Predictions of a model fitted to DFT for real and hypothetical materials (not calculations)

Pnma Ca2SiO4(010) on I4/mcm Ba3SiO5(001), fit 3 / ML-r2SCAN+rVV10 with HSE06 band edges / VBO (Ca2SiO4 relative to Ba3SiO5) -2.21 eV
Cmcm NaAlF4(010) on I4/m Ba2CaWO6(112), fit 3 / ML-r2SCAN+rVV10 with HSE06 band edges / VBO (NaAlF4 relative to Ba2CaWO6) -3.25 eV